* body-centered cubic Nb, Zr in dilute solid solution: ML-DFT (r2SCAN) heat of solution from its element 0.41 eV
* Ge (Fm-3m), dilute P solute: ML-DFT (r2SCAN) heat of solution from its element 0.30 eV